Compound & Symmetry & System & Functional & Remark & Result \\
\hline
(Pb,Zr)O_x-inserted amorphous SiO2/HfO2 (inserted cations: 50% Pb, 50% Zr) & - & - & ML-r2SCAN & a learned potential made the glass; this method failed a lab check; the HfO2 is largely crystalline & Vth change -0.528 V \\
Dy6TmS8 & Fm-3m & - & ML-r2SCAN & 4f levels left out & predicted bandgap 0.00 eV \\
C19Cs20O & Cmc21 & O vacancy & ML-r2SCAN+rVV10 with HSE06 band edges & further charges may be stable & ε(-/0) − E_v 2.47 eV \\
CuAu6Ag2 & P42/mnm & - & ML-r2SCAN & - & shear modulus 23.9 GPa \\
CaHo2O4 & C2/m & for T = 300 K & ML-r2SCAN+rVV10 & - & lattice thermal conductivity κ_pure of isotopically pure material 5.8 W/m·K \\
In2Fe4WO12 & P-1 & - & ML-r2SCAN & without LO-TO splitting & highest phonon wavenumber at q = 0 (without LO–TO splitting) 802 1/cm \\
Cu5CdSe & P4/mmm & - & ML-r2SCAN & - & plasma energy 5.46 eV \\
Sn2S3 & Pnma & P-on-S substitution (P_S) & ML-r2SCAN+rVV10 with HSE06 band edges & further charges may be stable & ε(-/0) − E_v 0.28 eV \\
amorphous aluminum hafnium magnesium silicon oxynitride (Al0.63Hf0.25Mg0.06Si0.06O1.438N0.125) & - & - & ML-r2SCAN+rVV10 & a learned potential made the glass & energy of formation from the elements -3.16 eV per atom \\
NiSc2O5 & C2/c & - & ML-r2SCAN+U+rVV10 & - & shear modulus 85 GPa \\
Si0.5Ge0.5/Si0.6875Ge0.3125 on Ge(110) & - & - & ML-HSE06 + SOC & this method failed a lab check & CBO (second layer − the first layer) -0.13 eV \\
Cs7Sc8AuO16 & Fd-3m & - & ML-r2SCAN & - & hole effective mass m_h* 4.0 m0 \\
C14H8Cu2Ge6O & C2/c & Ge and O on each other's sites, charge: 0 & ML-r2SCAN+rVV10 & - & defect formation energy E_form of a closely spaced antisite pair 4.03 eV \\
Er4CdS7 & Cm & (31-1) surface & ML-r2SCAN+rVV10 & 4f levels left out & IP 5.56 eV \\
DyRh2Ge2 & I4/mmm & - & ML-PBEsol & - & electrical resistivity at 300 K 23.6 μΩ·cm \\
junction between β-Ga1.25Al0.75O3 and β-Sc2O3, strained to β-In0.25Ga1.75O3 (001) & - & - & an ML model of a dielectric-dependent hybrid + SOC & this method failed a lab check & CBO (second layer − the first layer) 0.69 eV \\
PbMg15Se8S8 & Fmm2 & neutral S vacancy defect (v_S), S-rich regime & ML-r2SCAN & - & ΔE_f 4.37 eV \\
Si0.5Ta0.5O1.93N0.21 deposited on InP & - & - & ML-r2SCAN with hybrid band edges & a learned potential made the glass; this method failed a lab check & CBO (insulator − the semiconductor) 2.26 eV \\
CaSc3V2Pd18 & P2/m & - & ML-r2SCAN & - & predicted bandgap 0.00 eV \\
Sc6MoO12 & R-3 & Mg-on-Sc substitution (Mg_Sc) & an ML model of the study of a defect (r2SCAN, against HSE06's band edges) & further charges may be stable & E_f(defect) at E_F = (E_V + E_C)/2 for the most favorable chemical potentials 0.82 eV \\
BiGeSe & Pnma & (001) surface plane & ML-r2SCAN+rVV10 & - & surface energy 0.25 J m⁻² \\
BiZnO3 & Pnma & - & ML-r2SCAN+U & without LO-TO splitting & highest phonon wavenumber at q = 0 (without LO–TO splitting) 543 1/cm \\
In3AsN4 & P63/mmc & - & ML-r2SCAN & - & shear modulus 65 GPa \\
C12H12N2O4 & Cc & - & ML-r2SCAN+rVV10 & - & CBM effective mass 5.6 m0 \\